# Machine-learning estimates for known or invented materials

Calculations on WGaAlO$_6$ (P222$_1$, orthorhombic) with ML-r2SCAN shifted to the HSE06 gap yield a 589 nm birefringence of 0.070.

With ML-r2SCAN+rVV10 shifted to the HSE06 gap, we obtain for C$_{11}$H$_{14}$ClNO$_2$ (P-1, triclinic) a direct-transition absorption coefficient α(589 nm) of 0.0 per μm.

With ML-r2SCAN+rVV10, we obtain for C$_5$H$_{10}$N$_7$NaSe$_2$ (P-1, triclinic) a hydrostatic bulk modulus of 13 GPa.

With ML-DFT-r2SCAN, we obtain for NiNbWMo (P4mm) a heat of formation with spin-orbit effects included of -0.03 eV per atom.